Surrogate-model predictions

formula, method, remark, work of separation [J/m²]
P21 Te2O5(001) on C2/m ZnV2O6(001), ML-r2SCAN+rVV10, -, 0.8
HgPo(100) [Fm-3m] on TiRu(110) [Pm-3m], ML-r2SCAN+rVV10, -, 2.5
Pnma SrZrO3(001) on P-43n Ag3PO4(110), ML-r2SCAN+rVV10, -, 1.6
Ca3Ti2O7(100) [Cmc21] on Sr2TiO4(001) [I4/mmm], ML-r2SCAN+rVV10, -, 1.9
P-3m1 SrMg2As2(0001) on Fm-3m K2S(111), ML-r2SCAN+rVV10, -, 0.5
TaSb2(20-1) [C2/m] on NiAl(110) [Pm-3m], ML-r2SCAN+rVV10, -, 1.6
ZrW2(110) [Fd-3m] on LiNbO3(11-20) [R3c], ML-r2SCAN+rVV10, this method failed a lab check: work of separation, 2.8
YSb(100) [Fm-3m] on HfB2(10-11) [P6/mmm], ML-r2SCAN+rVV10, -, 2.2
ZrO2(100) [P42/nmc] on CuInO2(01-12) [R-3m], ML-r2SCAN+rVV10, -, 1.3
WTe2(001) [Pmn21] on MgTi2O5(001) [Cmcm], ML-r2SCAN+rVV10, this method failed a lab check: work of separation, 0.3
LaSe(100) [Fm-3m] on NaCl(100) [Fm-3m], ML-r2SCAN+rVV10, this method failed a lab check: work of separation, 0.3
InP(110) [F-43m] on AlInAs2(100) [P-4m2] [zincblende (110)], ML-r2SCAN+rVV10, -, 1.8